Machine-learning estimates for real and hypothetical materials:

Calculations on the (1 2 0) facet of ZnVN₂ in #33 with ML-r2SCAN meta-GGA yield a surface energy per unit area of 1.3 J/m^2.
Calculations on O migration by the vacancy mechanism in GaTaO4 in Pbcn (charge: -2, path: the easiest) with ML-r²SCAN on a learned potential's paths yield a migration energy of 1.4 eV.